Ti₃P [P4₂/n], (100) surface / ML-DFT-r2SCAN / electron work function 3.5 eV
Ti4MnN2 [Cmcm], (010) surface / ML-DFT-r2SCAN / electron work function 3.6 eV
SrGa₃ [Pm3̄m], (111) surface / ML-DFT-r2SCAN / electron work function 3.2 eV
TiAl₂ [Cmcm], (151) surface / ML-r²SCAN+rVV10 / electron work function 4.4 eV
K3Tl2Te4 [Pnnm], (010) surface / ML-DFT-r2SCAN / electron work function 3.7 eV
IrSb2O5 [Pbcn], (110) surface / ML-r²SCAN+rVV10 / electron work function 4.9 eV
NaBi₃S₄ [R3̄m], (0001) surface / ML-DFT-r2SCAN / electron work function 3.3 eV
Au₃Sb₂ [Ibam], (110) surface / ML-DFT-r2SCAN / electron work function 4.7 eV
TiGaMnGe [P4/nmm], (113) surface / ML-DFT (LDA) / electron work function 4.5 eV
CaPb₃ [Pm3̄m], (111) surface / ML-DFT-r2SCAN / electron work function 3.6 eV
Ti₂NbN₃ [Pbcm], (100) surface / ML-DFT-r2SCAN / electron work function 3.2 eV
Hf₆OAs [P3̄1c], (112̄2) surface / ML-DFT-PBEsol / electron work function 3.8 eV